Estimated by a model fitted to DFT

1. P6/mmm LaGa2(10-12) on P4/nmm SrTiN2(001): ML-predicted r²SCAN+rVV10 (remark: this method failed a lab check: work of separation) work of separation W_sep 1 J/m²
2. Pt5Se4(001) (P2_1/c)/TaP(103) (I4_1md): ML-predicted r²SCAN+rVV10 work of separation W_sep 1.2 J/m²
3. PdSi(101) (Pnma)/Mn2Au(110) (I4/mmm): ML-predicted r²SCAN+rVV10 work of separation W_sep 2.5 J/m²
4. ZnS(110) (F-43m)/CaMg2As2(0001) (P-3m1): ML-predicted r²SCAN+rVV10 work of separation W_sep 0.8 J/m²
5. P63/mmc MoS2(0001) on P63/mmc Zr2N2S(0001): ML-predicted r²SCAN+rVV10 work of separation W_sep 0.4 J/m²
6. I4/mmm HfH2(112) on Fm-3m CoSi2(111): ML-predicted r²SCAN+rVV10 work of separation W_sep 2.8 J/m²
7. Co2Si(101) (Pnma)/HfGeO4(103) (I4_1/a): ML-predicted r²SCAN+rVV10 (remark: this method failed a lab check: work of separation) work of separation W_sep 2.2 J/m²
8. delafossite-type PtCoO2(11−20) covered by Mg(0001): ML-predicted r²SCAN+rVV10 (remark: this method has passed no lab check, and failed one on pairs that react) work of separation W_sep 2.8 J/m²